# Approximate values from a learned model for materials that may not exist (not simulated directly)

Calculations on La5Cu2Pt [I4/mcm] with ML-r²SCAN yield a bandwidth of the spin-wave dispersion of 147 meV.
With ML-r²SCAN, we obtain for AuCuRuO4 [C2/m] a magnetic ordering temperature in the mean-field approximation of 334 K.
Calculations on ScZrNi2Cr2 [Pca21] with ML-r²SCAN yield an interband contribution to ε2 at 1.25 eV of 35.
Calculations on UGa2Te2Au4I12F8 [C2/m] with ML-r2SCAN+rVV10 shifted to the HSE06 gap yield a refractive index in the long-wavelength limit of 2.4.
With ML-r²SCAN, we obtain for GdMgCu3 [Cmcm] a resistivity scaling figure of merit ρλ for the best axis of 11 ×10⁻¹⁶ Ω m².
Calculations on Ga2Si4Te6Se5 [Amm2] with ML-r2SCAN+rVV10 yield a ΘD of 164 K.
With ML-r²SCAN, we obtain for CaIrCu5 [P4/mmm] a lowest principal unscreened plasma frequency of 4.0 eV.
With ML-r²SCAN, we obtain for magnesium pyrovanadate (Mg2V2O7) [P2_1/c] a lattice vibrational free energy at 50 K of 79 meV/atom.
With ML-r²SCAN, we obtain for Sr2Co3O5 [Cmmm] a density-of-states mass md* for holes of 5 m_e.
Calculations on RbSm2CuS4 [Cmcm] with ML-r²SCAN yield a lattice vibrational free energy at 1000 K of -408 meV/atom.
With ML-r²SCAN, we obtain for V4AlC2P [P-6m2] an interband contribution to ε2 at 5 eV of 14.
Calculations on Cu3CdMnSbO6 [C2] with ML-r2SCAN+U yield a log-log slope of magnetic moment versus volume of 0.1.